Rough figures, taken from calculations and perturbed at random.

Approximate PBE0 | substitutional Si on the Hf site next to substitutional Nb on the Hf site in monoclinic HfO2 (P2_1/c, No. 14) | (-2/-3) charge transition level above the VBM | about 5.5 eV
When substitutional S on the O site next to substitutional Hf on the Si site in low quartz (SiO2) (remark: some electrons of Hf_Si–S_O(-2) may be the host's own; the host may rearrange around Hf_Si–S_O(-2)) is treated with approximate r2SCAN meta-GGA, the (0/-2) charge transition level above the VBM is 6.3 eV.
The approximate HSE06 hybrid DFT result for the (+5/+4) charge transition level above the VBM of N on O's site next to Si on Hf's site in HfO2 (Pca21) (remark: N_O–Si_Hf(+5) has rearranged away from the named sites; N_O–Si_Hf(+5) may not be converged; N_O–Si_Hf(+4) has rearranged away from the named sites) is about 0.9 eV.
The entry for substitutional N on the O site in θ-Al2O3 records the approximate PBE0 (0/-1) charge transition level above the VBM as 3.22 eV.
Here the (+2/+1) charge transition level above the VBM for Si on Zr's site next to interstitial F in monoclinic ZrO2 (P21/c) (remark: Si_Zr–F_i(+1) can rearrange into a lower defect; Si_Zr–F_i can rearrange into a lower defect; the host may rearrange around Si_Zr–F_i(+1); the host may rearrange around Si_Zr–F_i(+2)) is given by approximate r2SCAN meta-GGA as about 0.0 eV.
Evaluating the (+1/0) charge transition level above the VBM for an Al monovacancy next to substitutional Sc on the Al site in wurtzite AlN (P6_3mc, No. 186) (remark: Sc_Al–v_Al can rearrange into a lower defect) with approximate PBE0 gives about 1.2 eV.
Going by approximate r2SCAN meta-GGA, the (-2/-4) charge transition level above the VBM for substitutional Y on the Hf site next to substitutional P on the Si site in zircon-type HfSiO4 (remark: some electrons of P_Si–Y_Hf(-4) may be the host's own; P_Si–Y_Hf(-4) may not be converged) should be about 5.58 eV.
Using approximate r2SCAN meta-GGA, we find that the (+1/0) charge transition level above the VBM for substitutional Ca on the Ga site next to substitutional C on the O site in β-Ga2O3 (C2/m, No. 12) (remark: the host may rearrange around C_O–Ca_Ga(+1)) is 1.63 eV.
The approximate PBE0 number for the (+1/0) charge transition level above the VBM of substitutional O on the N site next to substitutional Mg on the Al site in wurtzite AlN (P6_3mc, No. 186) is 0.6 eV.
What does approximate HSE06 hybrid DFT give for the (+2/+1) charge transition level above the VBM of an O monovacancy next to substitutional Zr on the Hf site in monoclinic HfO2 (P2_1/c, No. 14)? about 3.41 eV.
As for Mg on Al's site next to a vacancy of O in rhombohedral LaAlO3 (R-3c), the (+2/+1) charge transition level above the VBM with approximate PBE0 comes out at about 0.7 eV.
The predicted (0/-1) charge transition level above the VBM for substitutional Zn on the Ga site next to substitutional Fe on the Ga site in hexagonal GaN, using approximate HSE06 hybrid DFT, is about 0.72 eV.
Using approximate PBE0, we find that the (-2/-3) charge transition level above the VBM for Sr on Hf's site next to Ti on Hf's site in monoclinic HfO2 (P21/c) is about 4.48 eV.
